Values estimated by a neural network

ML-r2SCANh run on C3 Cs1 N3 O1 (P21/c, #14) finished: electronic permittivity = 2.64
ML-r2SCAN+rVV10 run on amorphous In2O3-Al2O3-ZrO2 (40.2 mol% Al2O3 and 13.1 mol% ZrO2, balance In2O3) (remark: a learned potential made the glass) finished: Young's modulus = 122 GPa
ML-HSE06 run on CaAuO2 (Imm2) finished: predicted band gap = 1.73 eV
ML-r2SCAN+rVV10 run on P21/m ZrS3(001) on I4/mmm Dy2O2Te(102) (remark: this method failed a lab check) finished: work of separation = 0.57 J/m²
ML-r2SCAN run on Mg1 Ru2 Sn1(111) surface (Fm-3m, #225) finished: work function = 3.87 eV
ML-HSE06 + SOC run on CdSe0.5625S0.4375–GaSb0.75As0.25 heterointerface, strained to InAs0.8125Sb0.1875 (001) (remark: this method failed a lab check) finished: hole barrier from the first layer into the second = -1.48 eV
ML-r2SCAN+U run on F12 H3 Li1 Tl2 (P1, #1) finished: electron effective mass = 1.03 electron masses
ML-r2SCAN run on B4 Ru1 V1 (P-3, #147) finished: plasma frequency = 3.64 eV
ML-r2SCAN+rVV10 run on WS2 monolayer/VN(100) finished: unrelaxed work of separation = 0.57 J/m²
an ML model of a dielectric-dependent hybrid + SOC run on NaSb0.75Ta0.25O3–SrSnO3 heterointerface, strained to LaGaO3 (001) (remark: this method failed a lab check) finished: electron barrier from the first layer into the second = 0.39 eV
ML-r2SCAN+rVV10 run on K2PdSi5S12 (P4/mbm), (201) surface finished: surface energy = 0.20 J/m²
ML-r2SCAN run on Ni1 Pd2 Sc5 (Pbam, #55) finished: predicted band gap = 0.00 eV